Task: estimate the ML-r2SCAN result for Li4Ca8YGa3F32 (Cmmm, no. 65).
Answer: hole mass 16.6 m_e

Task: estimate the ML-r2SCAN with HSE06 band edges result for ScRh3 on Si(111), with interfacial B (remark: this method failed a lab check).
Answer: electron barrier 0.61 eV

Task: estimate the ML-r2SCAN result for Ba2RuGa3 (P63/mmc, no. 194).
Answer: formation energy -0.33 eV/atom

Task: estimate the ML-r2SCAN+rVV10 result for a-Ba0.6Ge0.27Ca0.13Ox (remark: a learned potential made the glass).
Answer: density 5.08 g/cm³

Q: What does ML-r2SCAN, quasi-harmonic to first order give for Sr2Pd3O8 (C2/m, no. 12)?
A: The mean linear thermal expansion at 300 K by r2SCAN is 5.8 10⁻⁶/K.

Q: What does ML-r2SCAN give for SrCuP4O12 (C2/c, no. 15) (T = 300 K)?
A: The isotopically pure lattice thermal conductivity is 1.28 W/(m K).

Task: estimate the ML-r2SCAN result for In6Cl2SeS7 (R3m).
Answer: electronic permittivity by r2SCAN 5.75

Task: estimate the ML-HSE06 result for Ti2NbCu2Au (Pmm2).
Answer: estimated band gap 0.00 eV